According to ML-r2SCAN, trigonal Zr4CSb2P (#164) has a plasma frequency of 3.31 eV.

According to ML-r2SCAN, the (111) surface plane of triclinic Ti2LuTe3C4 (#2) has a surface energy of 0.29 J/m².

According to ML-r2SCAN+rVV10, a film of Mo3Si(111) on cubic Sr3GeO(111) (remark: this method failed a lab check) has a work of separation of 2.63 J/m².

At the ML-r2SCAN+rVV10 level, monoclinic Al2Zn2S5 (#5) (remark: without LO-TO splitting) shows a highest zone-center phonon of 478 cm⁻¹.

According to ML-r2SCAN with HSE06 band edges, O vacancy in Sc4Al2O9 (P21/c) (in the growth that favours it most) (remark: further charges may be stable) has a formation energy with Fermi level in mid gap of -0.68 eV.

At the ML-r2SCAN+rVV10 level, a film of Li(100) on Bi2Te3(0001) (remark: this method failed a lab check) shows a work of separation of 1.25 J/m².

According to ML-HSE06, Ac(OH)O (R-3m) has an estimated band gap of 4.91 eV.

At the ML-r2SCAN+rVV10 with HSE06 band edges level, a N dopant on a S site (N_S) in orthorhombic Nb2PS10 (#18) (remark: further charges may be stable) shows a transition level above valence band (0/-1) of 0.94 eV.